Properties predicted by machine learning for real and hypothetical materials (not first-principles results)

With ML-r²SCAN, we obtain for YPt8 in I4/mmm a small-sphere absorption in water over the 400–700 nm range of 15.8 μm²/μm³.

Calculations on Al$_{20}$Cr$_{2}$La in Fd-3m, No. 227 with ML-r²SCAN yield a small-sphere absorption in water over the 400–700 nm range of 10.0 μm²/μm³.

Calculations on Hf4Ni3Cu in P4/mmm with ML-r²SCAN yield a small-sphere absorption in water over the 400–700 nm range of 19.1 μm²/μm³.

Calculations on Zn$_{25}$Nb$_{3}$Sc$_{2}$Zr$_{6}$Y$_{4}$ in Pm, No. 6 with ML-r²SCAN yield a small-sphere absorption in water over the 400–700 nm range of 17.0 μm²/μm³.

With ML-r²SCAN, we obtain for AlMnScGe$_{2}$ in I-4m2, No. 119 a small-sphere absorption in water over the 400–700 nm range of 12.1 μm²/μm³.

With ML-r²SCAN, we obtain for NiCu3 in P2/m a small-sphere absorption in water over the 400–700 nm range of 19.3 μm²/μm³.

With ML-r²SCAN, we obtain for InNiV$_{2}$ in I4/mmm, No. 139 a small-sphere absorption in water over the 400–700 nm range of 10.5 μm²/μm³.

With ML-r²SCAN, we obtain for Nd4Al3Co2As4Rh2O8 in P4/nmm a small-sphere absorption in water over the 400–700 nm range of 11.6 μm²/μm³.

With ML-r²SCAN, we obtain for HfSn$_{4}$GePd$_{16}$ in I-4, No. 82 a small-sphere absorption in water over the 400–700 nm range of 15.8 μm²/μm³.

With ML-r²SCAN, we obtain for CuSc$_{2}$Ge$_{9}$ in P4/mmm, No. 123 a small-sphere absorption in water over the 400–700 nm range of 8.35 μm²/μm³.

With ML-r²SCAN, we obtain for ZnCuRhHf in F-43m, No. 216 a small-sphere absorption in water over the 400–700 nm range of 16.0 μm²/μm³.

Calculations on Zn$_{2}$CoBa in Cmcm, No. 63 with ML-r²SCAN yield a small-sphere absorption in water over the 400–700 nm range of 21.8 μm²/μm³.

Calculations on Zn$_{23}$Ti$_{6}$As in Fm-3m, No. 225 with ML-r²SCAN yield a small-sphere absorption in water over the 400–700 nm range of 12.1 μm²/μm³.

With ML-r²SCAN, we obtain for La$_{3}$Mn$_{4}$Ge$_{2}$B$_{12}$W$_{5}$ in P4mm, No. 99 a small-sphere absorption in water over the 400–700 nm range of 12.9 μm²/μm³.

With ML-r²SCAN, we obtain for Ca3Pd7Al2 in P-62m a small-sphere absorption in water over the 400–700 nm range of 21.7 μm²/μm³.

With ML-r²SCAN, we obtain for Nb$_{2}$Ag$_{5}$Mg$_{4}$ in P2/m, No. 10 a small-sphere absorption in water over the 400–700 nm range of 15.9 μm²/μm³.